| Compound | Method | Remark | Hole barrier from the first layer into the second [eV] |
|---|---|---|---|
| K0.5Ag0.5NbO3/NaNbO3 heterojunction, pseudomorphic on LaAl0.75Sc0.25O3(001) | an ML model of a dielectric-dependent hybrid+SOC | this method failed a lab check | 0.81 |
| β-Al0.75In0.25GaO3/β-AlGaO3 on β-Al0.25Ga1.75O3(−201) | an ML model of a dielectric-dependent hybrid+SOC | this method failed a lab check | 0.26 |